Estimates from a network trained on simulations for known or invented materials (not calculations)

Ta2AlCoRh2W4 [P4/mmm] was studied in ML-DFT (r2SCAN), where its intraband plasma frequency equals 3.89 eV.

CdF2(110) contacted by NbRh3(110) was studied in ML-r2SCAN+rVV10 with HSE06 band edges (remark: this method failed a lab check), where its φ_Bn equals 0.26 eV.

Within ML-DFT (r2SCAN), the (10-14) surface of Cs2LiAlF6 [R-3m] is found to have an IP of 7.28 eV.

Within ML-r2SCAN+rVV10, a (001) slab of Ca2La6ScTe3Se6 [P-4m2] is found to have a specific surface energy of 0.60 J/m^2.

Within ML-r2SCAN+rVV10, La2AlAs [I41/amd] is found to have an estimated VBM–CBM gap of 0.00 eV.

an amorphous Y0.7B0.3O1.5/4H-SiC stack was studied in ML-r2SCAN with hybrid band edges (remark: a learned potential made the glass; this method failed a lab check), where its electron tunneling barrier equals 0.75 eV.

Within ML-hybrid DFT (HSE06), Hf5S8 [R-3m] is found to have an estimated VBM–CBM gap of 0.00 eV.

Ni3Te5Mo3O22 [P-31c] (at 300 K) was studied in ML-r2SCAN+U, where its phonon thermal conductivity of the isotopically pure crystal equals 1.95 W/(m·K).